Values estimated by a neural network for materials that may not exist (not simulated directly):

We ran ML-HSE06 hybrid DFT on amorphous Ta$_{2}$O$_{5}$-doped Ga$_{2}$O$_{3}$ (5 mol% Ta$_{2}$O$_{5}$) (remark: a learned potential made the glass) and found that its predicted E$_{g}$ including tail states is 4.18 eV.
When amorphous La61Al25Si14 oxide is calculated with ML-r2SCAN meta-GGA (remark: a learned potential made the glass), the predicted E$_{g}$ including tail states is 4.17 eV.
We ran ML-r²SCAN+D3 on amorphous Se$_{47}$Ge$_{31}$Si$_{14}$Rh$_{8}$ (remark: a learned potential made the glass) and found that its predicted band gap excluding tail states is 1.58 eV.
When amorphous Ge$_{30}$Se$_{27}$Te$_{27}$Si$_{12}$As$_{4}$ is calculated with ML-HSE06 hybrid DFT (remark: a learned potential made the glass), the predicted band gap excluding tail states is 1.67 eV.
When amorphous SiO$_{2}$-La$_{2}$O$_{3}$-Al$_{2}$O$_{3}$-SrO (molar ratio 66.3:16:6.7:11) is calculated with ML-r2SCAN meta-GGA (remark: a learned potential made the glass), the predicted E$_{g}$ including tail states is 4.49 eV.
When amorphous Si$_{0.52}$Al$_{0.28}$Sc$_{0.2}$O$_{0.92}$N$_{0.56}$ is calculated with ML-r2SCAN meta-GGA (remark: a learned potential made the glass), the predicted E$_{g}$ including tail states is 3.08 eV.
We ran ML-r2SCAN meta-GGA on amorphous Si57Mg36Ta7 oxynitride with 33% N (remark: a learned potential made the glass) and found that its predicted E$_{g}$ including tail states is 3.15 eV.
When amorphous Si$_{0.94}$La$_{0.06}$O$_{1.56}$N$_{0.27}$ is calculated with ML-HSE06 hybrid DFT (remark: a learned potential made the glass), the predicted E$_{g}$ including tail states is 4.82 eV.
We ran ML-HSE06 hybrid DFT on amorphous MgO-SiO$_{2}$ (molar ratio 55:45) (remark: a learned potential made the glass) and found that its predicted E$_{g}$ including tail states is 5.33 eV.
We ran ML-HSE06 hybrid DFT on amorphous S$_{56}$Te$_{22}$Ge$_{12}$As$_{10}$ (remark: a learned potential made the glass) and found that its predicted band gap excluding tail states is 2.16 eV.
When amorphous Se$_{52}$As$_{22}$Ge$_{22}$Te$_{4}$ is calculated with ML-r²SCAN+D3 (remark: a learned potential made the glass), the predicted band gap excluding tail states is 1.56 eV.
We ran ML-HSE06 hybrid DFT on amorphous Si76Al15Mg9 oxide (remark: a learned potential made the glass) and found that its predicted E$_{g}$ including tail states is 5.88 eV.